{"compound": "K3Nb2O6F", "space_group": "I4/mmm, #139", "method": "ML-r2SCAN", "bulk modulus K [GPa]": 93}